Cu2CsO4 [I4_1/amd, no. 141] / ML-r2SCAN+U+rVV10 / bulk modulus K 41 GPa
film of Nb3Ir on aluminum nitride (10-10) / ML-r2SCAN with HSE06 band edges (remark: this method failed a lab check) / Schottky barrier height for electrons 2.7 eV
V4PSe2S [P2/m], (001) surface / ML-DFT-r2SCAN / WF 5.0 eV
(111) RuSn2 surface [Fddd, no. 70] / an ML model of the study of adsorption in HSE06+D4 (starting from r2SCAN's structures) / H adsorption energy (HSE06+D4) -0.5 eV
amorphous Bi2O3–Y2O3–Nb2O5 (62 mol% Bi2O3, 28 mol% Y2O3, 10 mol% Nb2O5) / ML-r2SCAN+rVV10 (remark: a learned potential made the glass) / dens. 7.3 g/cc
amorphous Hf22Si57N18H3 (at.%, ρ = 2.252 g/cm³) / ML-r2SCAN+rVV10 (remark: a learned potential made the glass) / tensile modulus 126 GPa
C2/m titanium monoxide (20-1) contact to I4/mcm potassium azide (001) / ML-r2SCAN+rVV10 with HSE06 band edges (remark: this method failed a lab check) / Schottky barrier height for electrons 2.2 eV
BeGeN2 [I-42d], interstitial N / ML-r2SCAN with HSE06 band edges (remark: further charges may be stable) / (+/0) donor level above the valence band 2.1 eV